Surrogate-model predictions (not simulated directly)

When α-In₂Se₃ monolayer (tetrahedral In down) in contact with Pb (100) is calculated with ML-r²SCAN+rVV10 with HSE06 band edges (remark: this method failed a lab check), the electron barrier is 0.16 eV.
When monolayer MoSSe (S side down) on As(01-12) is calculated with ML-r²SCAN+rVV10 with HSE06 band edges (remark: this method failed a lab check), the electron barrier is 0.28 eV.
When PbI₂ monolayer in contact with TiC (100) is calculated with ML-r²SCAN+rVV10 with HSE06 band edges (remark: this method failed a lab check), the electron barrier is 0.29 eV.
We ran ML-r²SCAN+rVV10 with HSE06 band edges on MoTe₂ monolayer in contact with AuIn₂ (111) (remark: this method failed a lab check) and found that its electron barrier is 0.53 eV.
When MoS₂ monolayer in contact with NiAl (110) is calculated with ML-r²SCAN+rVV10 with HSE06 band edges (remark: this method failed a lab check), the electron barrier is 0.61 eV.
We ran ML-r²SCAN+rVV10 with HSE06 band edges on Bi₂Se₃ monolayer in contact with Os (0001) (remark: this method failed a lab check) and found that its electron barrier is -0.65 eV.
We ran ML-r²SCAN+rVV10 with HSE06 band edges on WSe₂ monolayer in contact with Ni (110) (remark: this method failed a lab check) and found that its electron barrier is 0.79 eV.
We ran ML-r²SCAN+rVV10 with HSE06 band edges on BiOCl monolayer in contact with Ni (111) (remark: this method failed a lab check) and found that its electron barrier is -0.33 eV.
We ran ML-r²SCAN+rVV10 with HSE06 band edges on monolayer ZrS2 on Sb(0001) (remark: this method failed a lab check) and found that its electron barrier is 0.25 eV.
We ran ML-r²SCAN+rVV10 with HSE06 band edges on BiOBr monolayer in contact with Rh (100) (remark: this method failed a lab check) and found that its electron barrier is -0.38 eV.
When SnS monolayer in contact with Zr (0001) is calculated with ML-r²SCAN+rVV10 with HSE06 band edges (remark: this method failed a lab check), the electron barrier is 1.06 eV.
We ran ML-r²SCAN+rVV10 with HSE06 band edges on GaSe monolayer in contact with Ru (10-10) (remark: this method failed a lab check) and found that its electron barrier is 0.97 eV.